Learned estimates of DFT results for materials that may not exist (not simulated directly).

| compound | symmetry | system | method | remark | result |
|---|---|---|---|---|---|
| monoclinic Na2V4SiPtO15 | C2/m | - | ML-r2SCAN+D4 | - | predicted band gap 1.77 eV |
| tetragonal Ce5Li5AsPS10 | P4/nmm | neutral S vacancy defect (Vac_S), S-rich | ML-r2SCAN | - | formation energy 2.69 eV |
| In0.625Ga0.375P/MgS on GaP0.625Sb0.375(001) | - | - | ML-HSE06 + spin-orbit coupling | this method failed a lab check | electron barrier from the first layer into the second 0.66 eV |
| Pm-3m LaZn(100)/Ia-3 Tm2O3(110) stack | - | - | ML-r2SCAN+rVV10 with HSE06 band edges | this method failed a lab check; 4f levels left out | electron barrier 1.20 eV |
| TaC2O6 | Pbam | N on O's site, in the growth that favours it most | ML-r2SCAN with HSE06 band edges | further charges may be stable | formation energy with Fermi level in mid gap 2.94 eV |
| amorphous Al0.61Zr0.2Ge0.19O1.7 | - | - | ML-r2SCAN+rVV10 | a learned potential made the glass | density 4.01 g/cm³ |
| EuRu2Ge2 | I4/mmm | - | ML-r2SCAN | - | bulk modulus 108 GPa |
| ZrSiS–monolayer GeSe interface | - | - | ML-r2SCAN+rVV10 | - | unrelaxed work of separation 0.36 J/m² |